Estimates for ideal, clean interfaces

formula & functional & remark & work of separation [J/m²] \\
\hline
Ni2B(101) (CuAl2 type)/Ce(001) interface & ML-predicted r2SCAN+rVV10 & this method has passed no lab check, and failed one on pairs that react & 3.9 \\
hexagonal Zr5Si3(10-10)/trigonal GaPO4(10-12) junction & ML-predicted r2SCAN+rVV10 & this method failed a lab check: work of separation & 2.9 \\